ML-r2SCAN with HSE06 band edges gives a substitutional Ho impurity at the Ba site in BaO₈P₂Zn₂ (P2₁/c, #14) (under the most favorable growth conditions for the defect) (remark: further charges may be stable) an energy of defect formation with the Fermi level at the gap centre of 1.05 eV.

ML-DFT-r2SCAN predicts that Rh₂Se₃Si₃ (R3̄, #148) has a me* of 1.07 m_0.

ML-DFT-r2SCAN gives ordered Ga₀.₃Al₀.₇ (C2/m, #12) a modulus of rigidity of 20.4 GPa.

ML-DFT-r2SCAN gives TaMnNb3Se8 (P6322) a Drude plasma frequency of 1.53 eV.

ML-r2SCAN+rVV10 predicts that Th3CuCaSe7 (P63) (at 300 K) has an isotopically pure lattice thermal conductivity of 1.24 W/m·K.

ML-r2SCAN with HSE06 band edges gives Se on Zn's site in Zn4SeS3 (R3m) (in the growth that favours it most) (remark: further charges may be stable) an energy of defect formation with the Fermi level at the gap centre of 2.34 eV.

ML-DFT-r2SCAN gives Ag₂BaGa₆ (P4/mmm, #123) a predicted band gap of 0.00 eV.

ML-HSE06 + spin-orbit coupling predicts that the junction between Al₀.₂₅Ga₀.₇₅As₀.₆₈₇₅P₀.₃₁₂₅ and AlP₀.₃₁₂₅Sb₀.₆₈₇₅ on a (001) GaAs₀.₇₅Sb₀.₂₅ substrate (remark: this method failed a lab check) has a hole barrier from Al₀.₂₅Ga₀.₇₅As₀.₆₈₇₅P₀.₃₁₂₅ into AlP₀.₃₁₂₅Sb₀.₆₈₇₅ of -0.37 eV.

ML-DFT-r2SCAN predicts that Bi₂PTa₃ (P6₃/mmc, #194) has a bulk modulus B of 105 GPa.

ML-r2SCAN+rVV10 predicts that a-Si–La–Hf–Zr–O (15.3 at.% Si, 13.1 at.% La, 4.6 at.% Hf, 2.5 at.% Zr and 64.5 at.% O) (remark: a learned potential made the glass) has a mass density of 5.11 g cm⁻³.

ML-r2SCAN+rVV10 predicts that H₃₄O₂SSeSi₂₀ (P2₁, #4) has a me* of 3.0 m_0.

ML-r2SCAN+rVV10 gives a-InGeSiTe (atomic ratio In:Ge:Si:Te = 22:7:22:49) (remark: a learned potential made the glass) a mass density of 5.10 g cm⁻³.

ML-DFT-r2SCAN gives Be₄FPt (P6̄m2, #187) a bulk resistivity at room temperature of 22.0 μΩ-cm.

ML-r2SCAN+rVV10 predicts that the neutral Te vacancy in Cu₄Sb₆Sc₂Te₉ (P4mm, #99) (Te-rich conditions) has a ΔEf of 1.67 eV.

ML-r2SCAN with HSE06's shift predicts that amorphous Si53Zr24Nb23 oxide (remark: a learned potential made the glass; this method failed a lab check) has a predicted Tauc optical gap of 4.73 eV.

ML-DFT-r2SCAN predicts that AlGa₂La₂ (C2/m, #12) has a bulk modulus B of 57 GPa.